# Predictions of a model fitted to DFT

We ran ML-r2SCAN on a (11-1) slab of C7H9NO in P21/c (from the bulk band edges) and found that its valence band maximum below the vacuum level is 5.50 eV.